Predictions of a model fitted to DFT for known or invented materials (not first-principles results).

orthorhombic Mn3PdAl4 [#47] was studied in ML-r²SCAN, where its resistivity at 300 K equals 25.9 μΩ cm.
tetragonal BaPPtIn2 [#129] was studied in ML-r²SCAN, where its plasma frequency equals 3.98 eV.
the (100) orthorhombic Sr3PtSn3 surface [#44] was studied in ML-r²SCAN, where its work function equals 3.37 eV.
amorphous Al83Ca8Si9 oxide was studied in ML-r2SCAN+rVV10 (remark: a learned potential made the glass), where its formation energy equals -3.22 eV/atom.
hexagonal Ti(10-10)/hexagonal Li3P(0001) was studied in ML-r2SCAN+rVV10 with HSE06 band edges (remark: this method failed a lab check), where its electron barrier equals -0.19 eV.
Fm-3m Cu(111) on Cmc21 Ag2GeS3(010) was studied in ML-r2SCAN+rVV10 with HSE06 band edges (remark: this method failed a lab check), where its electron barrier equals 0.54 eV.
Within ML-r2SCAN+rVV10, an orthorhombic Y3TaO7(100)/BiAlS3(11-20) [R3c] stack (remark: this method failed a lab check) is found to have a work of separation of 1.24 J/m².
triclinic Ba6PtO8 [#2] was studied in ML-r²SCAN, where its shear modulus equals 33.6 GPa.
monoclinic Ca2Ag3Ga [#8] was studied in ML-r²SCAN, where its formation energy equals -0.33 eV per atom.
a cubic CrN(100)/cubic Sn(100) stack, fit 3 was studied in ML-r2SCAN+rVV10 (remark: this method failed a lab check), where its work of separation equals 1.06 J/m².
PrSi2P6 [Cmc21] was studied in ML-r2SCANh, where its static dielectric constant equals 13.7.
Within ML-r²SCAN, La2Be2GeO7 [P-421m] is found to have a bulk modulus of 147 GPa.